Estimates, from a fitted model

Columns: ML-estimated bulk modulus [GPa]; ML-estimated volume per atom [Å³ per atom]
La2K3Br9: 19 33.6
MgCdC2N4: 90 12.18
CrAsO4: 90 11.32
NbNiNO2: 200 10.54
MoNiC2 (P-6m2): 270 9.59
Ni7Ca2: 120 14.34
Nb0.9V0.1N0.94: 300 10.54
Tb0.25Yb0.75TaO4: 170 12.01